Machine-learning estimates, not calculations

scandium monosilicide (010) (Cmcm)/gallium selenide (0001) (P-6m2) junction; ML-predicted r2SCAN+rVV10 (remark: this method failed a lab check: work of separation); work of separation W_sep 0.7 J m⁻²
Im-3m Fe(110) on Pm-3m Ni3Ge(111); ML-predicted r2SCAN+rVV10; work of separation W_sep 4.1 J m⁻²
iron monoboride (110) (Pnma)/TiAlN2(110) (P4/mmm) [rock salt (100)] junction; ML-predicted r2SCAN+rVV10; work of separation W_sep 2 J m⁻²
V3B2(100) (P4/mbm)/Pd4Se(110) (P-421c) junction; ML-predicted r2SCAN+rVV10; work of separation W_sep 5 J m⁻²